Crystal & Theory & Remark & Work of separation [J/m^2] \\
\hline
In(101) on PtSi(210) (MnP structure) & ML-r²SCAN+rVV10 & this method failed a lab check & 1.68 \\
Pt(001) on TiSi(001) (FeB structure) & ML-r²SCAN+rVV10 & this method failed a lab check & 4.94 \\